{"formula": "Co₃Zn/ZrO₂ interface", "xc": "ML-DFT (r2SCAN)", "remark": "a learned potential made the glass", "unrelaxed interfacial separation energy per unit area [J m⁻²]": 1.37}
{"formula": "crystalline V3HfC4 on amorphous ZrO2 with 2 O/nm² between them", "xc": "ML-DFT (r2SCAN)", "remark": "a learned potential made the glass", "unrelaxed interfacial separation energy per unit area [J m⁻²]": 3.65}
{"formula": "crystalline Ni₃Al/ZrO₂ interface", "xc": "ML-DFT (r2SCAN)", "remark": "a learned potential made the glass", "unrelaxed interfacial separation energy per unit area [J m⁻²]": 1.83}
{"formula": "crystalline TaC/Al₂O₃ interface", "xc": "ML-DFT (r2SCAN)", "remark": "a learned potential made the glass", "unrelaxed interfacial separation energy per unit area [J m⁻²]": 1.45}
{"formula": "crystalline MoN on amorphous HfO2 with 4.5 O/nm² between them", "xc": "ML-DFT (r2SCAN)", "remark": "a learned potential made the glass", "unrelaxed interfacial separation energy per unit area [J m⁻²]": 3.73}
{"formula": "largely disordered Al3Cu on amorphous HfO2 with 7 O/nm² between them", "xc": "ML-DFT (r2SCAN)", "remark": "a learned potential made the glass", "unrelaxed interfacial separation energy per unit area [J m⁻²]": 3.51}
{"formula": "Zr₃Ga/HfSiO₄ interface", "xc": "ML-DFT (r2SCAN)", "remark": "a learned potential made the glass", "unrelaxed interfacial separation energy per unit area [J m⁻²]": 2.25}
{"formula": "largely disordered ScPd/Al₂O₃ interface, with 7 interfacial O atoms per nm²", "xc": "ML-DFT (r2SCAN)", "remark": "a learned potential made the glass", "unrelaxed interfacial separation energy per unit area [J m⁻²]": 3.49}